Surrogate-model predictions

With estimated r2SCAN+rVV10, we obtain for R-3m Y2C(10-14) on P-3m1 SrMg2N2(10-11) (remark: this method failed a lab check: work of separation) a work of separation of 1.63 J/m².